Surrogate-model predictions

We ran surrogate HSE on a H interstitial adjacent to a Mn atom occupying a Ge lattice site in rutile germanium dioxide (P4$_2$/mnm) (remark: shallow levels aren't counted) and found that its E$_{CBM}$ - E(+1/0) is 1.91 eV. When Cl on O's site next to Mn on Al's site in α-Al2O3 (R-3c) is calculated with ML-predicted HSE (remark: shallow levels aren't counted), the E$_{CBM}$ - E(+1/0) is 5.05 eV. When a C atom occupying a Sn lattice site adjacent to a Br atom occupying an O lattice site in tetragonal rutile tin dioxide is calculated with surrogate HSE (remark: shallow levels aren't counted), the E$_{CBM}$ - E(+5/+3) is 2.77 eV. When Zn on a lattice site adjacent to Al on a lattice site in diamond-cubic germanium (Fd$\bar{3}$m) is calculated with ML-estimated HSE (remark: shallow levels aren't counted), the E$_{CBM}$ - E(-2/-3) is 0.23 eV.